# Machine-learning estimates for real and hypothetical materials

ML-r²SCAN+rVV10 run on NaLaIn2Cl6 in P-4, No. 81 finished: hole effective mass = 2.28 m_e
ML-r²SCAN+rVV10 run on Ca3AsPb5S2I9 in P-1, No. 2 finished: hole effective mass = 1.29 m_e